Estimated by a model fitted to DFT

Formula  Case  Functional  Remark  -2/-4 ionization level above the VBM [eV]
polar orthorhombic HfO2  nearest-neighbor pair of a Co_i interstitial and Al at a Hf site  estimated HSE06  shallow levels aren't counted  6.02